Surrogate-model predictions

Within ML-r2SCAN+rVV10, Cmcm SnSe(111) on R-3m Bi2Te2S(0001) is found to have a work of separation per unit area of 0.28 J m-2.

orthorhombic BaNb2O6 (001) grown on cubic RbF (100) was studied in ML-r2SCAN+rVV10, where its work of separation per unit area equals 1.19 J m-2.